β-Al<sub>0.5</sub>In<sub>0.25</sub>Ga<sub>1.25</sub>O<sub>3</sub>/β-Al<sub>1.25</sub>In<sub>0.5</sub>Ga<sub>0.25</sub>O<sub>3</sub> heterojunction, strained to β-AlIn<sub>0.25</sub>Ga<sub>0.75</sub>O<sub>3</sub> (001) by an ML model of a dielectric-dependent hybrid + spin-orbit coupling (remark: this method failed a lab check) => valence-band offset (β-Al<sub>0.5</sub>In<sub>0.25</sub>Ga<sub>1.25</sub>O<sub>3</sub> minus β-Al<sub>1.25</sub>In<sub>0.5</sub>Ga<sub>0.25</sub>O<sub>3</sub>) 0.2 eV
amorphous S59Y26La15 oxynitride with 36% N by ML-DFT-r2SCAN (remark: a learned potential made the glass) => ΔE<sub>form</sub> -2.2 eV atom⁻¹
Hg2SeCl2 in R-3m by ML-r²SCAN+rVV10 => m<sub>h</sub>* 1.6 m_0
Sr<sub>2</sub>Pd<sub>2</sub>Zn in #71 by ML-DFT-r2SCAN => bulk modulus B<sub>0</sub> 56 GPa
Sc3WN5 in R-3m by ML-HSEsol => E<sub>form</sub> -1.4 eV atom⁻¹
Sr<sub>2</sub>Zr<sub>5</sub>V<sub>6</sub>Ir<sub>11</sub> (10-11) surface in #148 by ML-DFT-r2SCAN => surface formation energy 1.9 J/m^2
Hg<sub>2</sub>SiS<sub>4</sub> in #62 by ML-r²SCAN+rVV10, quasi-harmonic to first order => α<sub>V</sub>/3 at 300 K (r2SCAN) 10 ppm/K
P42/mnm CrO2(101) on R-3m RbTmO2(10-14), fit 2 by ML-r²SCAN+rVV10 with HSE06 band edges (remark: this method failed a lab check; 4f levels left out) => Schottky barrier to the conduction band 3.8 eV
Mg<sub>4</sub>Pd<sub>3</sub>Sb<sub>4</sub> in #215, neutral V<sub>Pd</sub>, Pd-rich regime by ML-DFT-r2SCAN => formation enthalpy 1.4 eV
CuNbPtS<sub>4</sub> in #82, Mn<sub>Cu</sub> by ML-r²SCAN with HSE06 band edges (remark: further charges may be stable) => acceptor ionization energy (-/0) 1.5 eV
Gd<sub>3</sub>BiV<sub>4</sub>O<sub>16</sub> in #21 by ML-DFT-r2SCAN => modulus of rigidity (G) 43 GPa
BaZnSnF<sub>6</sub> in #143 by ML-r²SCANh => static ε<sub>r</sub> 26